- 4H-SiC/a-Tb0.7Hf0.3OP0.43 interface: ML-r2SCAN with hybrid band edges (remark: a learned potential made the glass; this method failed a lab check; 4f levels left out) electron barrier -0.06 eV
- cesium hydride (100) on a platinum manganese (001) substrate: ML-r2SCAN+rVV10 (remark: this method failed a lab check) work of separation 1.32 J/m²
- AuTa6Ca3NO21 (P-1): ML-HSE electronic permittivity 4.16
- CrLiAs4S6 (P21/c): ML-r²SCAN (remark: without LO-TO splitting) top optical phonon 406 cm-1